Compound & Space group & Method & Remark & ω$_{max}$(Γ) [1/cm] \\
\hline
Cs$_{2}$Pt(TeO$_{3}$)Cl$_{2}$ & No. 1 & ML-r2SCAN+rVV10 & without LO-TO splitting & 789 \\
ScGaCuP$_{3}$F$_{22}$ & No. 2 & ML-r2SCAN meta-GGA & without LO-TO splitting & 929 \\
TaS$_{4}$ & No. 15 & ML-r2SCAN+rVV10 & without LO-TO splitting & 529 \\
Dy2ErAg3S6 & P-1, No. 2 & ML-r2SCAN meta-GGA & without LO-TO splitting & 316 \\
CdIn2Te4 & I-4 & ML-HSEsol & without LO-TO splitting & 178 \\
Pb$_{2}$SnO$_{4}$ & No. 74 & ML-r2SCANh & without LO-TO splitting & 625 \\
CH$_{6}$ClN$_{2}$NaO$_{2}$ & No. 31 & ML-r2SCAN meta-GGA & without LO-TO splitting & 3770 \\
NdSF & No. 129 & ML-r2SCAN meta-GGA & without LO-TO splitting & 349 \\
YOF & No. 129 & ML-r2SCAN meta-GGA & without LO-TO splitting & 546 \\
Ge$_{2}$SiS$_{6}$ & No. 122 & ML-r2SCAN+rVV10 & without LO-TO splitting & 541 \\
ordered Rb$_{1.5}$Na$_{0.5}$BeF$_{4}$ & No. 164 & ML-r2SCAN meta-GGA & without LO-TO splitting & 894 \\
Ba5Ir2O10 & C2221 & ML-r2SCAN meta-GGA & without LO-TO splitting & 716 \\